Q: What does ML-r²SCAN give for La in Al at 450 K?
A: The GB segregation free energy is -1.82 eV.

Q: What does ML-r²SCAN give for Ge dissolved in Co at 900 K?
A: The GB segregation free energy is -0.32 eV.

Q: What does ML-r²SCAN give for Mn dissolved in Pt at 900 K?
A: The GB segregation free energy is 0.09 eV.

Q: What does ML-r²SCAN give for Ga in Ru at 850 K?
A: The GB segregation free energy is -0.53 eV.

Q: What does ML-r²SCAN give for Cl dissolved in Al at 750 K?
A: The GB segregation free energy is -1.40 eV.

Q: What does ML-r²SCAN give for Re dissolved in Al at 650 K?
A: The GB segregation free energy is -0.29 eV.

Q: What does ML-r²SCAN give for As dissolved in Al at 450 K?
A: The GB segregation free energy is -0.50 eV.

Task: estimate the ML-r²SCAN result for Rh dissolved in Ti at 450 K.
Answer: GB segregation free energy -0.51 eV